Estimates for ideal, clean interfaces

According to estimated r²SCAN+rVV10, copper aluminum disulfide (110) (I-42d)/aluminum antimonide (110) (F-43m) has an ideal work of separation (W_sep) of 0.5 J/m^2.

At the estimated r²SCAN+rVV10 level, Fm-3m Ag(100) on C2/c BiVO4(010) (remark: this method failed a lab check: work of separation) shows an ideal work of separation (W_sep) of 0.85 J/m^2.